ML estimates for possibly hypothetical materials

[ML-r²SCAN] a-SiO2/a-HfO2 (oxide layer: 75% Li + 25% Be) (remark: a learned potential made the glass; this method failed a lab check; the HfO2 is largely crystalline): threshold voltage shift = -0.677 V
[ML-r²SCAN with hybrid band edges] amorphous Sc0.9Ta0.1O1.37N0.15 on Si (remark: a learned potential made the glass; this method failed a lab check): barrier height for electrons going from Si to Sc0.9Ta0.1O1.37N0.15 = 1.33 eV
[ML-r²SCAN+rVV10 with HSE06 band edges] GaAl7Mg7Rb7GeP15 (No. 14), substitutional C impurity at the P site (CP) (remark: further charges may be stable): E(0/−) - E_VBM = 0.25 eV
[ML-r²SCAN+U] NbTa3O10 (Cm): bulk modulus K = 175 GPa
[ML-r²SCAN] Ru3GeO8 (Immm), Ge and Ru on each other's sites, charge: 0: energy cost of swapping two nearby atoms = 0.04 eV
[ML-PBEsol] Sc2CrAl3 (P63/mmc), (10-14) surface: surface formation energy = 1.71 J m-2
[ML-r²SCAN, quasi-harmonic to first order] Al6TiSc5 (No. 160): αV/3 at 300 K (r2SCAN) = 11.2 ppm/°C
[ML-r²SCAN] SbNH3F6 (No. 15): E_f = -1.80 eV atom⁻¹
[ML-r²SCAN+U and HSE06] Mn2CaF6 (No. 15): total (electronic + ionic) dielectric constant = 8.5
[ML-r²SCAN+rVV10] GaZn2NaSe4 (No. 121), (110) surface plane: surface formation energy = 0.46 J m-2
[ML-r²SCAN+rVV10] Mg9Sb2Se6 (No. 5), neutral Mg-site vacancy (VMg), Mg-rich: defect formation energy = 2.60 eV
[ML-r²SCAN+rVV10] Cd2Zn2TbPS9 (No. 33): bulk modulus K = 54 GPa
[ML-r²SCAN with HSE06's shift] amorphous La25.1Si9Ti3.4O62.5 (remark: a learned potential made the glass; this method failed a lab check): predicted Tauc gap = 4.90 eV
[ML-r²SCAN with HSE06's shift] amorphous germanium-tellurium-selenium-sulfur (6 at.% Ge, 15 at.% Te, 5 at.% Se and 74 at.% S) (remark: a learned potential made the glass; this method failed a lab check): predicted Tauc gap = 1.52 eV
[ML-r²SCAN, quasi-harmonic to first order] Al3Ta2ScHf (No. 187): αV/3 at 300 K (r2SCAN) = 7.7 ppm/°C
[ML-r²SCAN] Ti8CaSr7O24 (No. 221): predicted Eg = 2.33 eV
[ML-HSE06] SiSn2Ge2O9 (No. 113): predicted Eg = 2.94 eV
[ML-r²SCAN] Al3Pt2Sr2 (No. 12), Al and Pt on each other's sites, charge: 0: energy cost of swapping two nearby atoms = 1.51 eV
[ML-r²SCAN and r²SCAN+rVV10] PuLa2Se5 (No. 62): total (electronic + ionic) dielectric constant = 21.8
[ML-HSE06+D3] ScFeHgS4 (No. 82): predicted Eg = 2.28 eV
[ML-r²SCAN+rVV10] Ge15H22N2 (No. 53): electron band mass = 0.80 mₑ
[ML-HSE06] UPb3I8 (No. 166): predicted Eg = 2.16 eV
[ML-r²SCAN+rVV10 with HSE06 band edges] Mg2BaSb2 (No. 164), substitutional O impurity at the Sb site (OSb) (remark: further charges may be stable): E(+/0) - E_VBM = 0.91 eV
[ML-r²SCAN] Sc4CoAg (C2/c): shear modulus = 19.7 GPa
[ML-r²SCAN+rVV10 with HSE06 band edges] monolayer SnS2 in contact with RuAl(110) (remark: this method failed a lab check): Schottky barrier height for electrons = 0.77 eV
[ML-r²SCAN] ReCu3BrClF6 (No. 4): predicted Eg = 0.69 eV
[an ML model of the study of adsorption in HSE06 (starting from r²SCAN's structures)] Be3Co2FeSi2 (No. 123), (111) surface plane: adsorption energy E_ads of H at the HSE06 level = -0.83 eV
[ML-r²SCAN with HSE06 band edges] GaZn2Mg4PN4 (No. 216), substitutional S impurity at the P site (SP), in the growth that favours it most (remark: further charges may be stable): formation energy for EF in the middle of the band gap = 0.28 eV
[ML-r²SCAN+rVV10] monolayer SnO in contact with TiTe2: rigid work of separation = 0.22 J m-2
[ML-r²SCAN] IrEu2PN (No. 123): bulk modulus K = 104 GPa
[ML-r²SCAN] AlZn11Sc (No. 12), (20-1) surface plane: work function φ = 4.30 eV
[ML-r²SCAN+rVV10 with HSE06 band edges] LiTl(110) contact to trigonal GeO2(10-10), coincidence cell 2 (remark: this method failed a lab check): Schottky barrier height for electrons = 0.92 eV